# Machine-learning estimates for materials that may not exist (not simulated directly)

Formula & Symmetry & System & Method & Remark & Result \\
\hline
TaMo4Se8 & No. 216 & (100)-oriented surface & ML-RPBE & - & RPBE-calculated oxygen adsorption energy ΔE_O* 0.46 eV \\
Ga0.55As0.45 glass & - & - & an ML model of a learned potential & - & density ρ 4.80 g/cm³ \\
In0.1875Ga0.8125Sb/Al0.1875Ga0.8125Sb heterojunction, (001) orientation, at the in-plane lattice constant of GaSb & - & - & ML-HSE06 with spin–orbit coupling & this method failed a lab check & conduction band step from In0.1875Ga0.8125Sb to Al0.1875Ga0.8125Sb 0.23 eV \\
non-crystalline Ir0.83Co0.11Bi0.06 & - & - & ML-DFT-r2SCAN & a learned potential made the glass & density ρ 15.71 g/cm³ \\
titanium germanium oxynitride glass (Ge/(Ti+Ge) = 0.41, N/(N+O) = 0.17) & - & - & ML-DFT-r2SCAN & a learned potential made the glass & formation energy -2.26 eV/atom \\
Sr2Al2GeO7 & No. 113 & (201)-oriented surface & ML-DFT-r2SCAN & - & valence band maximum below the vacuum level 5.82 eV \\
Al & - & dilute Ag dopant & ML-DFT-r2SCAN & - & solution energy relative to the elemental solute 0.21 eV \\
Fm-3m SrO(100) on a R-3c LaAlO3(11-20) substrate & - & - & ML-r2SCAN+rVV10 with HSE06 band edges & - & valence band step from LaAlO3 to SrO 1.29 eV \\